formula & space group & case & theory & remark & result \\
\hline
monoclinic Sr$_{18}$NiTi$_{8}$O$_{36}$ & No. 12 & - & ML-r2SCAN meta-GGA & - & predicted band gap 1.52 eV \\
amorphous Al23Te77 & - & - & ML-r²SCAN with HSE06's shift & a learned potential made the glass; this method failed a lab check & predicted Tauc gap 0.84 eV \\
hexagonal Al & No. 194 & dilute-limit Au incorporation & ML-r2SCAN meta-GGA & - & heat of solution from its element -0.35 eV \\
rhombohedral Ra$_{2}$YBiO$_{6}$ & No. 148 & - & ML-r2SCAN meta-GGA & - & hole mass 2.64 m_e \\